Properties predicted by machine learning for materials that may not exist:

Q: What does ML-r²SCAN give for Ca3Ga4Pt4 (I-43m)?
A: The plasma frequency is 2.92 eV.

Q: What does ML-r²SCAN give for PdSiZn6 (I4/mmm)?
A: The plasma frequency is 6.84 eV.

Q: What does ML-r²SCAN give for Ta5VW6 (Immm)?
A: The plasma frequency is 7.01 eV.

Task: estimate the ML-r²SCAN result for Ge21Hf3In5Ni14 (Fdd2).
Answer: plasma frequency 2.53 eV

Task: estimate the ML-r²SCAN result for Ca2Fe3Sn (P6_3/mmc).
Answer: plasma frequency 2.03 eV

Q: What does ML-r²SCAN give for As3InPd4 (Imm2)?
A: The plasma frequency is 3.94 eV.

Task: estimate the ML-r²SCAN result for Pt5RhTi2 (P-6m2).
Answer: plasma frequency 3.02 eV

Task: estimate the ML-r²SCAN result for Ag6GaLa4NiY4 (P4/mmm).
Answer: plasma frequency 3.58 eV

Q: What does ML-r²SCAN give for Au6LaNi4Sr10 (C2/c)?
A: The plasma frequency is 1.86 eV.

Task: estimate the ML-r²SCAN result for Li2La3YCuSi (C2).
Answer: plasma frequency 1.88 eV

Task: estimate the ML-r²SCAN result for LaPd2Sr (Amm2).
Answer: plasma frequency 3.94 eV

Task: estimate the ML-r2SCAN+rVV10 result for Ge6SbSe2Te3 (C2/m).
Answer: plasma frequency 3.81 eV

Q: What does ML-r²SCAN give for AlGa2In2La9Y (C2/m)?
A: The plasma frequency is 1.75 eV.

Q: What does ML-r²SCAN give for AlMnNi6 (P4/mmm)?
A: The plasma frequency is 5.10 eV.

Task: estimate the ML-r²SCAN result for Ga2MnZr6 (P-62m).
Answer: plasma frequency 2.59 eV

Task: estimate the ML-r2SCAN, from the Fermi surface result for BaAl3Co3Cu6 (R3).
Answer: mean plasma energy ħω_p 2.66 eV

Task: estimate the ML-r²SCAN result for Al2Au2CuMnO2 (P-4m2).
Answer: plasma frequency 4.03 eV

Q: What does ML-r²SCAN give for Ag8Co4CuNiS24V15 (Amm2)?
A: The plasma frequency is 0.70 eV.

Q: What does ML-r²SCAN give for Al8Ir3PtZn3 (Fmmm)?
A: The plasma frequency is 4.24 eV.

Q: What does ML-r2SCAN, from the Fermi surface give for Co3Rh2Pd (R32)?
A: The mean plasma energy ħω_p is 5.20 eV.

Task: estimate the ML-r²SCAN result for YRuGe (Pnma).
Answer: plasma frequency 2.98 eV

Q: What does ML-r²SCAN give for Al3B5Ga (P-6m2)?
A: The plasma frequency is 7.43 eV.

Q: What does ML-r2SCAN+rVV10 give for SSeTi (R3m)?
A: The plasma frequency is 0.97 eV.

Q: What does ML-r²SCAN give for Ba2BiGaPd6 (C2/m)?
A: The plasma frequency is 2.60 eV.

Q: What does ML-r²SCAN give for In2MoN5 (I4/mmm)?
A: The plasma frequency is 3.26 eV.

Task: estimate the ML-r2SCAN, from the Fermi surface result for CoNb4RhSc2 (P2_1/m).
Answer: mean plasma energy ħω_p 2.94 eV

Task: estimate the ML-r2SCAN, from the Fermi surface result for AuHf (P-6m2).
Answer: mean plasma energy ħω_p 4.32 eV

Task: estimate the ML-r2SCAN+rVV10 result for B3Pd4S11Te12Y24 (R-3m).
Answer: plasma frequency 1.73 eV

Q: What does ML-r²SCAN give for CaRhZn4 (Pmma)?
A: The plasma frequency is 4.51 eV.

Q: What does ML-r²SCAN give for Al3PtRh4Sr2 (P-4m2)?
A: The plasma frequency is 3.26 eV.

Q: What does ML-r²SCAN give for CrFe4PaW4Y (Cm)?
A: The plasma frequency is 1.99 eV.

Q: What does ML-r²SCAN give for AsCeFe (P4/nmm)?
A: The plasma frequency is 1.39 eV.